{"formula": "Cd2La2N3W2Y", "sg": "I4/mmm", "xc": "ML-r2SCAN", "width of the photon-energy range with hyperbolic dispersion [eV]": 0.000}
{"formula": "Zr4CoGa", "sg": "P4/mcc", "xc": "ML-r2SCAN", "width of the photon-energy range with hyperbolic dispersion [eV]": 0.000}
{"formula": "Pt2GaZn", "sg": "R-3m", "xc": "ML-r2SCAN", "width of the photon-energy range with hyperbolic dispersion [eV]": 0.000}
{"formula": "ordered Ta0.5Nb0.5Mo7", "sg": "Cmmm", "xc": "ML-r2SCAN", "width of the photon-energy range with hyperbolic dispersion [eV]": 0.000}
{"formula": "MgZrZnAl", "sg": "Pmmm", "xc": "ML-r2SCAN", "width of the photon-energy range with hyperbolic dispersion [eV]": 0.000}
{"formula": "Pd12ScTi3", "sg": "P4/mmm", "xc": "ML-r2SCAN", "width of the photon-energy range with hyperbolic dispersion [eV]": 0.000}
{"formula": "AuCaPb", "sg": "P6_3/mmc", "xc": "ML-r2SCAN", "width of the photon-energy range with hyperbolic dispersion [eV]": 0.000}
{"formula": "CPtSr3", "sg": "I4/mcm", "xc": "ML-r2SCAN", "width of the photon-energy range with hyperbolic dispersion [eV]": 0.000}